Predictions of a model fitted to DFT for known or invented materials (not calculations).

Crystal & Symmetry & System & Theory & Surface energy [J/m^2] \\
\hline
silver yttrium selenide (AgYSe$_{2}$) & P$\bar{3}$m1 & (10$\bar{1}$2)-oriented surface & ML-DFT-r2SCAN & 0.44 \\
lithium aluminum arsenide (LiAlAs$_{2}$) & Pca2$_{1}$ & (111)-oriented surface & ML-DFT-r2SCAN & 0.53 \\